| formula | theory | remark | barrier height Φ_Bn [eV] |
|---|---|---|---|
| PtSn/GaAs(001) interface | ML-r2SCAN with HSE06 band edges | this method failed a lab check | 0.7 |
| La₄Rh₃/AlN(101̄0) interface | ML-r2SCAN with HSE06 band edges | this method failed a lab check | 2.6 |
| CrB on InGaAs2(001) | ML-r2SCAN with HSE06 band edges | this method failed a lab check | -0.1 |
| TiH₂/InAlAs₂(110) interface | ML-r2SCAN with HSE06 band edges | this method failed a lab check | 0.4 |
| WC on AlN(0001) | ML-r2SCAN with HSE06 band edges | this method failed a lab check | 2.6 |
| YS/F-terminated diamond(111) interface | ML-r2SCAN with HSE06 band edges | this method failed a lab check | 0.6 |
| MnSi on InGaAs2(110) | ML-r2SCAN with HSE06 band edges | this method failed a lab check | -0.2 |
| IrGe/CdS(0001) interface | ML-r2SCAN with HSE06 band edges | this method failed a lab check | 0.4 |
| CaSi₂/AlN(101̄0) interface | ML-r2SCAN with HSE06 band edges | this method failed a lab check | 2.2 |
| IrSn/AlP(110) interface | ML-r2SCAN with HSE06 band edges | this method failed a lab check | 0.9 |
| Nb₃In/c-BN(001) interface | ML-r2SCAN with HSE06 band edges | this method failed a lab check | 3.4 |
| YPb₃/Ge(111) interface | ML-r2SCAN with HSE06 band edges | this method failed a lab check | 0.4 |
| CuAl/AlN(0001) interface | ML-r2SCAN with HSE06 band edges | this method failed a lab check | 2.5 |
| Ti3Pt5 on AlAs(001) | ML-r2SCAN with HSE06 band edges | this method failed a lab check | 0.9 |
| PtPb₄/InAlAs₂(001) interface | ML-r2SCAN with HSE06 band edges | this method failed a lab check | 0.7 |
| Zr₂Ag/Cd₂SeTe(110) interface | ML-r2SCAN with HSE06 band edges | this method failed a lab check | -0.3 |
| Er2Pt on Ge(110) | ML-r2SCAN with HSE06 band edges | this method failed a lab check; 4f levels left out | 0.5 |
| Mg/4H-SiC(0001) interface | ML-r2SCAN with HSE06 band edges | this method failed a lab check | 1.1 |
| PdGa₅/Si(001) interface, with interfacial Sn | ML-r2SCAN with HSE06 band edges | this method failed a lab check | 0.6 |
| Mg₂Cu/ZnS(001) interface | ML-r2SCAN with HSE06 band edges | this method failed a lab check | 0.9 |
| ErGa₂/AlN(0001) interface | ML-r2SCAN with HSE06 band edges | this method failed a lab check; 4f levels left out | 2.4 |
| PdSn/AlGaN₂(0001) interface | ML-r2SCAN with HSE06 band edges | this method failed a lab check | 1.7 |
| ScNiSi on Ge(111) | ML-r2SCAN with HSE06 band edges | this method failed a lab check | 0.4 |
| Ti₃Ir/4H-SiC(0001) interface | ML-r2SCAN with HSE06 band edges | this method failed a lab check | 0.9 |
| V on O-terminated diamond(110) | ML-r2SCAN with HSE06 band edges | this method failed a lab check | 2.9 |
| PtBi₂/InAlAs₂(001) interface | ML-r2SCAN with HSE06 band edges | this method failed a lab check | 0.7 |
| Ni₂Si/AlGaN₂(0001̄) interface | ML-r2SCAN with HSE06 band edges | this method failed a lab check | 1.8 |
| ZrIr₂/InP(001) interface | ML-r2SCAN with HSE06 band edges | this method failed a lab check | 0.3 |
| Ti4P3 on GaN(10-10) | ML-r2SCAN with HSE06 band edges | this method failed a lab check | 0.8 |
| Hf₃Rh₅/β-Ga₂O₃(001) interface | ML-r2SCAN with HSE06 band edges | this method failed a lab check | 0.1 |
| TiPt₃/InAs(001) interface | ML-r2SCAN with HSE06 band edges | this method failed a lab check | -0.3 |
| TiRh₃/Si(001) interface, with interfacial Er | ML-r2SCAN with HSE06 band edges | this method failed a lab check; 4f levels left out | 0.5 |